Estimated by a model fitted to DFT

surrogate HSE gives Na replacing Ga complexed with Zr replacing Ga in beta-Ga<sub>2</sub>O<sub>3</sub> (remark: shallow levels aren't counted) a transition level ε(0/1-) measured from the VBM of 1.02 eV.